# Learned estimates of DFT results for known or invented materials (not simulated directly)

When amorphous GeO2-Bi2O3-Na2O (molar ratio 61.1:20.8:18.1) is calculated with ML-r2SCAN+rVV10 (remark: a learned potential made the glass), the Young's modulus is 49.1 GPa.